Surrogate-model predictions

| crystal | theory | work of separation per unit area [J m⁻²] |
|---|---|---|
| cubic ZnSe<sub>2</sub>(100) on tetragonal MgH<sub>2</sub>(110) | ML-estimated r2SCAN+rVV10 | 0.53 |
| orthorhombic FeAl<sub>6</sub>(100) on cubic ErSb(100) | ML-estimated r2SCAN+rVV10 | 1.36 |